Surrogate-model predictions

According to ML-predicted DFT-HSE06, a Re–La defect pair (Re_Ti–La_Ti) in anatase (titania) has a binding energy (positive if they attract) (La_Ti(0) + Re_Ti(+3) → La_Ti–Re_Ti(+3)) of 0.05 eV.
According to surrogate DFT-HSE06, a N–Ge defect pair (N_O–Ge_Hf) in zircon-type hafnium orthosilicate has a binding energy (positive if they attract) (Ge_Hf(0) + N_O(+3) → Ge_Hf–N_O(+3)) of 2.12 eV.
At the ML-predicted DFT-HSE06 level, a Mn–F defect pair (Mn_i–F_N) in wurtzite gallium(III) nitride shows a binding energy (positive if they attract) (F_N(+2) + Mn_i(+1) → F_N–Mn_i(+3)) of -0.93 eV.
At the surrogate DFT-HSE06 level, a vanadium interstitial next to a substitutional N impurity in c-elemental silicon shows a binding energy (positive if they attract) (N_Si(-1) + vanadium_i(+1) → N_Si–vanadium_i(0)) of 2.27 eV.
At the ML-DFT-r2SCAN level, diffusion of the Cl_P-V_P complex in zincblende indium(III) phosphide (1+ charge state) shows a migration barrier of 2.2 eV.
According to surrogate DFT-r2SCAN, diffusion of the Cu_Ca-V_Ca complex in fluorite-type calcium difluoride (3- charge state) has a migration barrier of 1.71 eV.
According to ML-estimated DFT-HSE06, a vacancy–As defect pair (V_Si–As_O) in α-quartz silicon dioxide has a binding energy (positive if they attract) (As_O(-1) + v_Si(-2) → As_O–v_Si(-3)) of 4.51 eV.
According to ML-DFT-HSE06, Ti on Mo's site next to Ti on Mo's site in 2H-MoS2 (space group P63/mmc) (remark: shallow levels aren't counted) has a transition level above valence band (-1/-2) of 0.51 eV.
At the ML-DFT-HSE06 level, a Zn–Cl defect pair (Zn_Ga–Cl_As) in zincblende gallium(III) arsenide shows a binding energy (positive if they attract) (Fermi level at the conduction band's bottom) of 0.47 eV.
At the ML-DFT-HSE06 level, C on Sn's site next to Ti on Sn's site in rutile SnO2 (space group P42/mnm) (remark: shallow levels aren't counted) shows a transition level above valence band (+1/0) of 0.85 eV.
According to ML-DFT-HSE06, Nb on B's site next to Zn on B's site in zinc-blende BN has a binding energy (positive if they attract) (Nb_B(0) + Zn_B(-1) → Nb_B–Zn_B(-1)) of 0.4 eV.
At the ML-DFT-HSE06 level, a Si–Mg defect pair (Si_P–Mg_Ga) in zincblende gallium(III) phosphide (remark: shallow levels aren't counted) shows a transition level below conduction band (-1/-2) of 1.59 eV.